Within ML-r2SCAN, Ce2N2Te [I4/mmm] is found to have a hole effective mass of 0.6 m_0.

C14H14N4S4 [C2/c, no. 15] was studied in ML-r²SCAN+rVV10, where its hole effective mass equals 6 m_0.

Within ML-r²SCAN+U, ScCr9Fe4CuO22 [P2/m, no. 10] is found to have a hole effective mass of 11 m_0.

Rb2LiNbSe3S [P-1, no. 2] was studied in ML-HSE06 with spin-orbit coupling where it matters, averaged at 300 K, over all directions, where its ⟨m_h*⟩ (HSE06) equals 2.0 m_0.

La3H8C3N16O8 [P2, no. 3] was studied in ML-r2SCAN, where its hole effective mass equals 14 m_0.

YAg3Si2O7 [P63/m] was studied in ML-r²SCAN, averaged at 300 K, over all directions, where its ⟨m_h*⟩ equals 7 m_0.

Rb4TiGeP4O16 [P212121, no. 19] was studied in ML-r2SCAN, where its hole effective mass equals 26 m_0.

TlInSnCl6 [P312, no. 149] was studied in ML-r²SCAN+rVV10, where its hole effective mass equals 2.7 m_0.

EuV6O11 [Cc, no. 9] was studied in ML-r²SCAN+U, where its hole effective mass equals 9 m_0.

C9H12CuN4O4 [P-1] was studied in ML-r²SCAN+rVV10, where its hole effective mass equals 17 m_0.

Li4BeN2 [R-3m, no. 166] was studied in ML-r2SCAN, where its hole effective mass equals 1.7 m_0.

Within ML-r²SCAN+rVV10, C16H16N2O2S [P-1, no. 2] is found to have a hole effective mass of 10 m_0.

Within ML-r²SCAN+U, Ba5Yb3F19 [I4/m, no. 87] is found to have a hole effective mass of 38 m_0.

KUBr6 [R-3, no. 148] was studied in ML-r²SCAN+rVV10, where its hole effective mass equals 11 m_0.

Cd3PCl3 [P-3m1, no. 164] was studied in ML-r²SCAN+rVV10, where its hole effective mass equals 4 m_0.

ZrBi6RuC3O19 [C2/c, no. 15] was studied in ML-r2SCAN, where its hole effective mass equals 9 m_0.